Machine-learning estimates, not calculations

Q: What does surrogate r2SCAN give for the Cd interstitial carrying total charge +2 in YF3 (orthorhombic)?
A: The migration barrier is 1.45 eV.

Q: What does ML-estimated r2SCAN give for Hf_Ta with a neighbouring V_Ta in Ta (Im-3m) (bcc)?
A: The kinetic barrier to long-range diffusion is 0.97 eV.

Q: What does estimated r2SCAN give for the N interstitial in charge state -3 in HfO2 (polar orthorhombic)?
A: The kinetic barrier to long-range diffusion is 1.33 eV.

Q: What does ML-estimated r2SCAN give for the F_Ti-V_Ti pair in TiN (Fm-3m) (rock-salt)?
A: The migration barrier is 3.39 eV.

Q: What does surrogate r2SCAN give for silver migration by the interstitial mechanism in C (Fd-3m) (diamond-cubic, charge +2)?
A: The migration barrier is 1.98 eV.

Q: What does surrogate r2SCAN give for substitutional Cl on the O sublattice diffusing with a O vacancy, q = +3 in ZrSiO4 (zircon-type)?
A: The migration enthalpy is 2.26 eV.

Q: What does ML-r2SCAN give for interstitial N atoms in the 0 charge state in CdTe (F-43m) (zinc-blende)?
A: The activation energy for migration is 0.77 eV.

Task: estimate the estimated HSE06 result for Ar migration by the interstitial mechanism in ZrO2 (P42/nmc) (tetragonal, charge 0).
Answer: long-range migration barrier 1.26 eV

Task: estimate the estimated r2SCAN result for Ba hopping via vacancies in Y2O3 (Ia-3) (bixbyite, on Y's site, paired with a vacancy of Y, charge -4).
Answer: diffusion barrier 2.67 eV

Task: estimate the surrogate r2SCAN result for the 0 state of the interstitial Fe atom in GaAs (zinc-blende).
Answer: rate-limiting migration barrier 0.53 eV

Q: What does ML-predicted r2SCAN give for interstitial S atoms, q = 0 in HfSiO4 (zircon-type)?
A: The migration enthalpy is 0.42 eV.

Task: estimate the ML-predicted r2SCAN result for substitutional Bi on the Au sublattice diffusing with a Au vacancy in Au (Fm-3m) (fcc).
Answer: activation energy for migration 1.1 eV

Q: What does estimated HSE06 give for interstitial Zr in charge state +1 in zinc-blende GaSb?
A: The energy barrier for diffusion (excluding formation) is 1.8 eV.

Q: What does surrogate r2SCAN give for the -1 state of Cu(i) in zinc-blende BAs?
A: The diffusion barrier is 1.09 eV.

Q: What does ML-estimated r2SCAN give for migration of interstitial rhenium in MoS2 (P63/mmc) (bulk 2H, charge +1)?
A: The rate-limiting migration barrier is 1.3 eV.

Q: What does ML-estimated r2SCAN give for the +3 state of Ga interstitial in LaAlO3 (rhombohedral)?
A: The migration barrier is 0.99 eV.